A fitted model's guesses for known or invented materials (not first-principles results):

Compound, Symmetry, Method, Remark, Result
RhTe(101̄0)/AlSb(110), -, ML-r2SCAN+rVV10, this method failed a lab check, ideal work of separation 0.98 J/m^2
tetragonal Ni₂S(110) surface, P4/mmm, an ML model of the study of adsorption in HSE06+D4 (starting from r2SCAN's structures), -, adsorption energy of nitrogen from HSE06 with the D4 dispersion correction 0.88 eV